Machine-learning estimates, not calculations

Q: What does ML-DFT-HSE06 give for a Ti substitutional on Hf complexed with vanadium at an interstitial site in monoclinic hafnium oxide?
A: The pairing energy for Fermi level at the conduction band minimum (isolated defects minus complex) is -0.08 eV.

Q: What does surrogate HSE06 give for the Sn_C-Zn_Si pair in 4H-SiC?
A: The binding energy of the -2 complex is 0.12 eV.

Task: estimate the ML-predicted HSE06 result for the Ca_Ga-Sr_Ga complex in wurtzite GaN (P63mc).
Answer: neutral binding energy 0.4 eV

Task: estimate the estimated HSE06 result for a nearest-neighbor pair of a Na_i interstitial and interstitial fluorine in silicon.
Answer: binding energy of the neutral pair 1.5 eV

Task: estimate the ML-estimated HSE06 result for interstitial Li next to interstitial N in monoclinic Ga2O3.
Answer: binding energy (positive if they attract) (Li_i(+1) + N_i(-1) → Li_i–N_i(0)) 1.05 eV

Task: estimate the surrogate HSE06 result for one Y atom in place of a host Al atom as a nearest neighbour of Nb on the Al sublattice in wurtzite AlN (P63mc).
Answer: binding energy of the neutral pair 0.29 eV